Q: What does ML-r2SCAN meta-GGA give for La3Ba on top of SiO2 (remark: a learned potential made the glass; this method failed a lab check)?
A: The effective work function is 2.92 eV.

Q: What does ML-r2SCAN meta-GGA give for Al3C on top of HfO2 (remark: a learned potential made the glass; this method failed a lab check)?
A: The effective work function is 3.45 eV.